Estimates for ideal, clean interfaces

a Ti(0001)/DyCl3(021) junction was studied in surrogate r2SCAN+rVV10 (remark: this method failed a lab check: work of separation), where its work of separation equals 1.15 J/m².

Within surrogate r2SCAN+rVV10, a cubic HfO2(110)/YAlO3(100) junction is found to have a work of separation of 2.45 J/m².

a ZrRu(110)/Mg2PN3(100) junction was studied in surrogate r2SCAN+rVV10 (remark: this method failed a lab check: work of separation), where its work of separation equals 1.62 J/m².

Within surrogate r2SCAN+rVV10, Cmc21 WP2(010) on Pna21 CdP2(100) (remark: this method failed a lab check: work of separation) is found to have a work of separation of 1.04 J/m².

Within surrogate r2SCAN+rVV10, a CoSi(110)/Rb2PtS2(011) junction (remark: this method failed a lab check: work of separation) is found to have a work of separation of 0.77 J/m².

Within surrogate r2SCAN+rVV10, a VN(100)/CuAlTe2(110) junction (remark: this method failed a lab check: work of separation) is found to have a work of separation of 0.75 J/m².

a Sr2NBr(10-14)/TlBr(110) junction was studied in surrogate r2SCAN+rVV10, where its work of separation equals 0.66 J/m².

a Sb(0001)/NiSb2(010) junction was studied in surrogate r2SCAN+rVV10, where its work of separation equals 0.53 J/m².